{"compound": "KInGe", "space_group": "P4/nmm", "method": "ML-HSE06 hybrid DFT", "estimated band gap [eV]": 0.00}
{"compound": "K3Y3PaTe8", "space_group": "R-3m", "method": "ML-HSE06 hybrid DFT", "estimated band gap [eV]": 1.80}